Machine-learning estimates, not calculations

ML-predicted r²SCAN+rVV10 run on platinum diselenide (0001) on an aluminum carbide (0001) substrate (remark: this method failed a lab check: work of separation) finished: work of separation = 0.44 J/m²